Surrogate-model predictions

At the ML-predicted HSE06 level, As on O's site next to Sr on Zr's site in monoclinic ZrO2 shows a binding energy with the Fermi level at the conduction band's bottom of -0.26 eV. According to estimated HSE06, S on the N site beside an Ag_Al substitution in wurtzite AlN has a neutral binding energy of 5.29 eV. At the surrogate HSE06 level, a complex of bromine in place of one nitrogen atom and a manganese interstitial in β-Si3N4 (remark: shallow levels aren't counted) shows a transition level above valence band (+1/0) of 3.48 eV. According to ML-HSE06, I on O's site next to a vacancy of O in monoclinic HfO2 (P21/c) (remark: shallow levels aren't counted) has a -2/-3 thermodynamic level (from VBM) of 5.61 eV. According to estimated HSE06, a nearest-neighbor pair of a Co_i interstitial and Pd replacing a Si atom in Si-I has a binding energy in the neutral charge state of 1.2 eV. At the ML-estimated HSE06 level, mobile interstitial Se carrying total charge 0 in HfSiO4 (zircon-type) shows a diffusion barrier of 0.47 eV. At the ML-predicted HSE06 level, the nearest-neighbour configuration of an interstitial Cu atom and Mg occupying one Ti site in tetragonal SrTiO3 shows an energy released by the reaction Mg_Ti(0) + Cu_i(+2) → Mg_Ti–Cu_i(+2) of 0.32 eV. At the ML-estimated HSE level, C on N's site next to interstitial vanadium (V, which isn't a vacancy) in wurtzite GaN (P63mc) shows a binding energy of the complex (positive means attraction) for p-type limit, EF = Ev of 1.2 eV. At the ML-predicted r2SCAN level, Be on interstitial sites in the +2 charge state in zinc-blende GaSb shows a migration barrier of 0.4 eV. At the ML-HSE06 level, the K_Ga-V_P pair in zinc-blende GaP (F-43m) shows a binding energy for E_F pinned at the valence band's top of 2.54 eV. At the estimated HSE06 level, Sc replacing a Zn atom next to a Sn atom occupying an In site in InGaZnO4 (P2/m) (an ordered alloy) shows an equilibrium binding energy at mid-gap of -0.27 eV. According to surrogate HSE06, a complex of Fe replacing a Zn atom and a F_i interstitial in zinc-blende ZnSe (remark: shallow levels aren't counted) has a position of the 0/-1 level above the VBM of 0.71 eV.